Estimates, from a fitted model

Columns: ML-estimated elastic constant C44 [GPa]; ML-estimated polycrystalline bulk modulus [gigapascals]; ML-estimated shear modulus [gigapascals]
C$_{0.99}$B$_{0.01}$ is 494 420 494
Fe$_{2.925}$Ca$_{0.081}$Mg$_{0.069}$Al$_{1.9}$Si$_{2.5}$Ge$_{0.5}$O$_{12}$ is 91 180 93
Mn2.24Ta0.76 is 109 170 99
IrFeRuSi is 125 270 95
BaNaF$_{3}$ is 28.7 55 30.8
Ti$_{0.96}$Nb$_{0.04}$H$_{2}$ is 35.1 130 37.4
Dy$_{2}$FeMg$_{4}$Ge$_{2}$ is 48.9 67 44.1
Ge$_{4}$Pd is 31.1 100 39.1
InNbS$_{4}$ is 20.4 46 22.7
In$_{3}$Rh$_{2}$ is 52 130 52
cubic Si$_{3.3}$Bi$_{0.7}$ (Pm$\bar{3}$n, No. 223) is 47.7 76 41.7
Nb$_{5}$C$_{6}$ is 188 290 199
Ba3MgV2O9 is 47.6 90 50
SrTbTlSe$_{3}$ is 23.4 40 23.2
BaAs3 is 20.1 35 21.1
cubic Nb$_{0.16}$Mo$_{0.84}$ (Im$\bar{3}$m, No. 229) is 103 240 116
Cs2AgAsF6 (Fm-3m) is 12.5 38 13.5
CaN is 39.4 65 38.8
NaLuSiTe$_{2}$S$_{2}$ is 15.5 32 15.0
GdVSe$_{4}$ is 18.0 50 20.0
YbB2Rh2C is 48.2 200 61
hexagonal Cd$_{0.88}$Mg$_{0.12}$ (P6$_{3}$/mmc, No. 194) is 15.9 48 16.4
Al$_{2}$Ru$_{3}$Ge$_{3}$O$_{12}$ is 96 180 94
YbB$_{3}$ is 80 170 96
Cs$_{3}$BiF$_{6}$ is 8.8 23 9.5
Cd$_{0.99}$Mg$_{0.01}$ is 19.4 45 21.6
Rb$_{2}$AgSbCl$_{6}$ is 7.8 25 8.5
ScMoN is 107 230 116
indium trichloride (InCl$_{3}$) is 6.5 13 7.8